At the ML-r2SCAN+rVV10 level, Rb$_{2}$Na$_{2}$HfTe$_{4}$ [C222] shows a m$_{h}$ of 1.09 m_0. At the ML-r2SCAN level, Gd$_{2}$MnO$_{2}$Se$_{2}$ [P-4m2] shows a m$_{h}$ of 1.47 m_0. According to ML-r2SCAN+rVV10, Si$_{16}$H$_{16}$CuCl$_{2}$O$_{8}$S$_{2}$ [P-1] has a m$_{h}$ of 6.8 m_0. At the ML-r2SCAN+rVV10 level, CsSrBiAt$_{2}$Cl$_{7}$ [P312] shows a m$_{h}$ of 10.7 m_0. At the ML-r2SCAN+rVV10 level, C2F2NaN7O4 [P212121] shows a m$_{h}$ of 20.6 m_0. According to ML-r2SCAN, SrGa$_{4}$As$_{2}$O$_{12}$ [I4/m] has a m$_{h}$ of 3.4 m_0. According to ML-r2SCAN+U+rVV10, NiS$_{2}$O$_{6}$ [R3] has a m$_{h}$ of 5.1 m_0. According to ML-r2SCAN+rVV10, MgSe [P63mc] has a m$_{h}$ of 1.53 m_0.